A machine-learned model estimated all of the following values to approximate the stated functional; they are not calculations or measurements. Some random noise has been added.

According to estimated r2SCAN, the segregation energy (dopant energy at the best interface site minus that inside the semiconductor) for the N interstitial at the interface of YGe (CrB type) on SiGe(001) (remark: an idealized interface) equals about -2.5 eV.
At the estimated r2SCAN level, the segregation energy (energy change on moving the dopant from inside the semiconductor to its most stable interface site) for a single Zn interstitial at an interface site in the amorphous SiO1.22N0.52/Si(001) stack (remark: an idealized interface; a learned potential made the glass) is -1.2 eV.
For reference, the estimated r2SCAN solute segregation energy (energy with the dopant at its preferred interface site less that with it in the semiconductor) for the Co interstitial at the plane of contact between V3Ge and Si(111) (remark: an idealized interface) is -2.8 eV.
We consider an interstitial Cu atom sitting between the Y3Si5 film and the SiGe(001) surface (remark: an idealized interface), for which the estimated r2SCAN dopant segregation energy (positive if the dopant prefers the semiconductor interior to every interface site) is -2.68 eV.
The predicted segregation energy per dopant atom for substitutional B at the SiGe(110) face beneath a layer of YTe (remark: an idealized interface), using estimated r2SCAN, is -0.6 eV.
Property: minimum segregation energy (interface minus semiconductor interior, at the most favourable site); system: the Mn_i defect at the junction of PdCu3 and Si(111) (remark: an idealized interface); estimated r2SCAN value: -1.5 eV.
Based on estimated r2SCAN, the bulk-to-interface segregation energy for the F_i defect in the interfacial region of WP2/Si(111) (remark: an idealized interface) is estimated at about -1.6 eV.
The estimated r2SCAN prediction for the solute segregation energy (energy with the dopant at its preferred interface site less that with it in the semiconductor) of a single S atom replacing Si where TaB2 meets Si(110) (remark: an idealized interface) is -3.3 eV.
Method: estimated r2SCAN; property: bulk-to-interface transfer energy (dopant energy at the best interface site minus that in the semiconductor); structure: one Ti atom in an interstitial position at the interface between Gd3Si5 and Ge(110) (remark: an idealized interface); value: -2.7 eV.
In the case of Mo at an interstitial site at the interface of Ge(111) with an overlayer of Rh2Ge (remark: an idealized interface), the minimum segregation energy (interface minus semiconductor interior, at the most favourable site) from estimated r2SCAN is -2.58 eV.
At the estimated r2SCAN level, the energy of segregation (dopant at the optimal interface site minus dopant in the semiconductor) for a single Zn interstitial at the boundary between Si(001) and a film of Be5Au (remark: an idealized interface) is about -2.1 eV.
The dopant segregation energy (best interface site relative to the semiconductor interior, negative if the interface is preferred) for the C49-TiSi2/SiGe(001) heterointerface hosting one vanadium atom in an interstitial position (remark: an idealized interface), according to estimated r2SCAN, is -2.5 eV.
For reference, the estimated r2SCAN dopant segregation energy (positive if the dopant prefers the semiconductor interior to every interface site) for the Cu interstitial at an interface site in the Pb/Si(110) stack (remark: an idealized interface) is -1.69 eV.
For the solute segregation energy (energy with the dopant at its preferred interface site less that with it in the semiconductor) of the Be-on-Ge substitution at the C49-TiSi2 (C49)/Ge(111) interface (remark: an idealized interface), estimated r2SCAN yields -0.6 eV.
For the In_Ge substitutional defect at the Ge(001) face beneath a layer of Rh (remark: an idealized interface), the segregation energy (minimum dopant energy over interface sites minus its energy within the semiconductor) at the estimated r2SCAN level of theory is -1.47 eV.
The entry for one Ni atom in an interstitial position at the interface of Mo3Ge on Ge(110) (remark: an idealized interface) records the estimated r2SCAN interface segregation energy (lowest-energy interface site minus semiconductor bulk site) as -1.77 eV.
For the segregation energy per atom (most stable interface position minus a position inside the semiconductor) of the Mo/Si(111) interface with a single Mn interstitial (remark: an idealized interface), estimated r2SCAN yields -1.7 eV.
